| Compound | Method | Remark | Result |
|---|---|---|---|
| In0.4375Ga0.5625As/In0.4375Al0.125Ga0.4375P on InP(110) | ML-HSE06 + spin-orbit coupling | this method failed a lab check | E$_v$(In$_{0.4375}$Ga$_{0.5625}$As) - E$_v$(In$_{0.4375}$Al$_{0.125}$Ga$_{0.4375}$P) 0.34 eV |
| AlAs0.3125Sb0.6875/Al0.5625Ga0.4375Sb on GaSb(001) | ML-HSE06 + spin-orbit coupling | this method failed a lab check | E$_v$(AlAs$_{0.3125}$Sb$_{0.6875}$) - E$_v$(Al$_{0.5625}$Ga$_{0.4375}$Sb) -0.31 eV |
| Ge$_{0.8125}$Si$_{0.1875}$/Ge$_{0.5}$Si$_{0.5}$, pseudomorphic on Si(001) | ML-HSE06 + spin-orbit coupling | this method failed a lab check | E$_v$(Si$_{0.1875}$Ge$_{0.8125}$) - E$_v$(Si$_{0.5}$Ge$_{0.5}$) 0.34 eV |
| In$_{0.25}$Al$_{0.1875}$Ga$_{0.5625}$As/Ga$_{0.6875}$In$_{0.3125}$As, pseudomorphic on GaAs(110) | ML-HSE06 + spin-orbit coupling | this method failed a lab check | E$_v$(In$_{0.25}$Al$_{0.1875}$Ga$_{0.5625}$As) - E$_v$(In$_{0.3125}$Ga$_{0.6875}$As) -0.14 eV |
| Ga$_{0.5625}$In$_{0.4375}$Sb/Mg$_{0.4375}$Hg$_{0.5625}$Te, pseudomorphic on Cd$_{0.125}$Mg$_{0.875}$Te(001) | ML-HSE06 + spin-orbit coupling | this method failed a lab check | E$_v$(In$_{0.4375}$Ga$_{0.5625}$Sb) - E$_v$(Hg$_{0.5625}$Mg$_{0.4375}$Te) 0.68 eV |
| Ga$_{0.0625}$In$_{0.9375}$As/AlSb, pseudomorphic on InP(001) | ML-HSE06 + spin-orbit coupling | this method failed a lab check | E$_v$(In$_{0.9375}$Ga$_{0.0625}$As) - E$_v$(AlSb) -0.33 eV |
| Al$_{0.0625}$Ga$_{0.9375}$As$_{0.5}$Sb$_{0.5}$/InAs, pseudomorphic on InP(001) | ML-HSE06 + spin-orbit coupling | this method failed a lab check | E$_v$(Al$_{0.0625}$Ga$_{0.9375}$As$_{0.5}$Sb$_{0.5}$) - E$_v$(InAs) 0.21 eV |
| AlSb$_{0.5625}$As$_{0.4375}$/GaSb$_{0.8125}$As$_{0.1875}$, pseudomorphic on GaAs$_{0.4375}$Sb$_{0.5625}$(001) | ML-HSE06 + spin-orbit coupling | this method failed a lab check | E$_v$(AlAs$_{0.4375}$Sb$_{0.5625}$) - E$_v$(GaAs$_{0.1875}$Sb$_{0.8125}$) -0.70 eV |
| Ga$_{0.3125}$Al$_{0.6875}$Sb/Mg$_{0.875}$Hg$_{0.125}$Se, pseudomorphic on GaSb(110) | ML-HSE06 + spin-orbit coupling | this method failed a lab check | E$_v$(Al$_{0.6875}$Ga$_{0.3125}$Sb) - E$_v$(Hg$_{0.125}$Mg$_{0.875}$Se) 1.90 eV |
| ZnTe$_{0.125}$Se$_{0.875}$/Al$_{0.6875}$In$_{0.3125}$P, pseudomorphic on GaAs(110) | ML-HSE06 + spin-orbit coupling | this method failed a lab check | E$_v$(ZnSe$_{0.875}$Te$_{0.125}$) - E$_v$(In$_{0.3125}$Al$_{0.6875}$P) 0.06 eV |
| Ga$_{0.0625}$In$_{0.9375}$As/InP, pseudomorphic on GaSb(110) | ML-HSE06 + spin-orbit coupling | this method failed a lab check | E$_v$(In$_{0.9375}$Ga$_{0.0625}$As) - E$_v$(InP) 0.28 eV |
| Ga$_{0.4375}$Al$_{0.5625}$N/ZnO, pseudomorphic on GaN(0001) | ML-HSE06 + spin-orbit coupling | this method failed a lab check | E$_v$(Al$_{0.5625}$Ga$_{0.4375}$N) - E$_v$(ZnO) -0.43 eV |
| In$_{0.5}$Al$_{0.5}$As$_{0.8125}$Sb$_{0.1875}$/Al$_{0.625}$In$_{0.375}$As, pseudomorphic on HgS(110) | ML-HSE06 + spin-orbit coupling | this method failed a lab check | E$_v$(In$_{0.5}$Al$_{0.5}$As$_{0.8125}$Sb$_{0.1875}$) - E$_v$(In$_{0.375}$Al$_{0.625}$As) 0.24 eV |
| InP$_{0.9375}$As$_{0.0625}$/InP, pseudomorphic on InP(001) | ML-HSE06 + spin-orbit coupling | this method failed a lab check | E$_v$(InAs$_{0.0625}$P$_{0.9375}$) - E$_v$(InP) 0.04 eV |
| MgS$_{0.125}$Se$_{0.0625}$Te$_{0.8125}$/CdTe, pseudomorphic on CdSe$_{0.4375}$Te$_{0.5625}$(001) | ML-HSE06 + spin-orbit coupling | this method failed a lab check | E$_v$(MgS$_{0.125}$Se$_{0.0625}$Te$_{0.8125}$) - E$_v$(CdTe) -0.79 eV |
| GaAs/GaAs0.5625P0.4375 on Ge(110) | ML-HSE06 + spin-orbit coupling | this method failed a lab check | E$_v$(GaAs) - E$_v$(GaAs$_{0.5625}$P$_{0.4375}$) 0.14 eV |
| Zn0.1875Cd0.3125Mg0.5S/Si0.8125Ge0.1875 on GaAs(001) | ML-HSE06 + spin-orbit coupling | this method failed a lab check | E$_v$(Zn$_{0.1875}$Cd$_{0.3125}$Mg$_{0.5}$S) - E$_v$(Si$_{0.8125}$Ge$_{0.1875}$) -1.91 eV |
| Ge$_{0.9375}$Si$_{0.0625}$/Si, pseudomorphic on Si$_{0.75}$Ge$_{0.25}$(001) | ML-HSE06 + spin-orbit coupling | this method failed a lab check | E$_v$(Si$_{0.0625}$Ge$_{0.9375}$) - E$_v$(Si) 0.86 eV |
| Ga$_{0.5}$In$_{0.5}$As/Si$_{0.4375}$Ge$_{0.46875}$Sn$_{0.09375}$, pseudomorphic on GaAs(110) | ML-HSE06 + spin-orbit coupling | this method failed a lab check | E$_v$(In$_{0.5}$Ga$_{0.5}$As) - E$_v$(Si$_{0.4375}$Ge$_{0.46875}$Sn$_{0.09375}$) -0.14 eV |
| MgTe$_{0.1875}$S$_{0.8125}$/Al$_{0.75}$In$_{0.25}$As, pseudomorphic on InP(001) | ML-HSE06 + spin-orbit coupling | this method failed a lab check | E$_v$(MgS$_{0.8125}$Te$_{0.1875}$) - E$_v$(In$_{0.25}$Al$_{0.75}$As) -1.20 eV |
| Zn$_{0.9375}$Hg$_{0.0625}$Se/Al$_{0.4375}$Ga$_{0.5625}$As$_{0.9375}$Sb$_{0.0625}$, pseudomorphic on GaAs(001) | ML-HSE06 + spin-orbit coupling | this method failed a lab check | E$_v$(Hg$_{0.0625}$Zn$_{0.9375}$Se) - E$_v$(Al$_{0.4375}$Ga$_{0.5625}$As$_{0.9375}$Sb$_{0.0625}$) -0.73 eV |
| AlSb$_{0.3125}$As$_{0.6875}$/Ga$_{0.3125}$Al$_{0.6875}$P, pseudomorphic on InP(001) | ML-HSE06 + spin-orbit coupling | this method failed a lab check | E$_v$(AlAs$_{0.6875}$Sb$_{0.3125}$) - E$_v$(Al$_{0.6875}$Ga$_{0.3125}$P) 0.33 eV |
| Ge$_{0.09375}$Si$_{0.90625}$/Al$_{0.5}$Ga$_{0.5}$As$_{0.25}$Sb$_{0.75}$, pseudomorphic on In$_{0.553}$Ga$_{0.447}$As(110) | ML-HSE06 + spin-orbit coupling | this method failed a lab check | E$_v$(Si$_{0.90625}$Ge$_{0.09375}$) - E$_v$(Al$_{0.5}$Ga$_{0.5}$As$_{0.25}$Sb$_{0.75}$) -0.27 eV |
| Hg$_{0.25}$Cd$_{0.75}$S$_{0.8125}$Se$_{0.1875}$/InP, pseudomorphic on Hg$_{0.6875}$Zn$_{0.3125}$Se(001) | ML-HSE06 + spin-orbit coupling | this method failed a lab check | E$_v$(Hg$_{0.25}$Cd$_{0.75}$S$_{0.8125}$Se$_{0.1875}$) - E$_v$(InP) -0.54 eV |
| Al$_{0.0625}$In$_{0.9375}$P/AlAs, pseudomorphic on In$_{0.375}$Ga$_{0.625}$P(001) | ML-HSE06 + spin-orbit coupling | this method failed a lab check | E$_v$(In$_{0.9375}$Al$_{0.0625}$P) - E$_v$(AlAs) 0.19 eV |
| GaP$_{0.125}$As$_{0.875}$/GaP$_{0.1875}$As$_{0.8125}$, pseudomorphic on GaAs(001) | ML-HSE06 + spin-orbit coupling | this method failed a lab check | E$_v$(GaAs$_{0.875}$P$_{0.125}$) - E$_v$(GaAs$_{0.8125}$P$_{0.1875}$) 0.02 eV |
| Ge$_{0.96875}$Si$_{0.03125}$/Ge$_{0.40625}$Si$_{0.59375}$, pseudomorphic on Ge(001) | ML-HSE06 + spin-orbit coupling | this method failed a lab check | E$_v$(Si$_{0.03125}$Ge$_{0.96875}$) - E$_v$(Si$_{0.59375}$Ge$_{0.40625}$) 0.31 eV |
| GaAs/In0.0625Al0.9375As0.125P0.875 on GaAs(001) | ML-HSE06 + spin-orbit coupling | this method failed a lab check | E$_v$(GaAs) - E$_v$(In$_{0.0625}$Al$_{0.9375}$As$_{0.125}$P$_{0.875}$) 0.83 eV |
| CdS$_{0.375}$Se$_{0.5625}$Te$_{0.0625}$/ZnTe, pseudomorphic on InP(001) | ML-HSE06 + spin-orbit coupling | this method failed a lab check | E$_v$(CdS$_{0.375}$Se$_{0.5625}$Te$_{0.0625}$) - E$_v$(ZnTe) -0.90 eV |
| AlSb$_{0.0625}$P$_{0.9375}$/Al$_{0.8125}$Ga$_{0.1875}$As$_{0.125}$P$_{0.875}$, pseudomorphic on GaP(001) | ML-HSE06 + spin-orbit coupling | this method failed a lab check | E$_v$(AlP$_{0.9375}$Sb$_{0.0625}$) - E$_v$(Al$_{0.8125}$Ga$_{0.1875}$As$_{0.125}$P$_{0.875}$) 0.19 eV |
| Ga$_{0.3125}$In$_{0.6875}$As/In$_{0.4375}$Al$_{0.4375}$Ga$_{0.125}$As$_{0.8125}$Sb$_{0.1875}$, pseudomorphic on GaSb(110) | ML-HSE06 + spin-orbit coupling | this method failed a lab check | E$_v$(In$_{0.6875}$Ga$_{0.3125}$As) - E$_v$(In$_{0.4375}$Al$_{0.4375}$Ga$_{0.125}$As$_{0.8125}$Sb$_{0.1875}$) 0.02 eV |
| Cd$_{0.875}$Zn$_{0.125}$Se/MgS$_{0.5625}$Se$_{0.3125}$Te$_{0.125}$, pseudomorphic on InP(001) | ML-HSE06 + spin-orbit coupling | this method failed a lab check | E$_v$(Zn$_{0.125}$Cd$_{0.875}$Se) - E$_v$(MgS$_{0.5625}$Se$_{0.3125}$Te$_{0.125}$) 0.56 eV |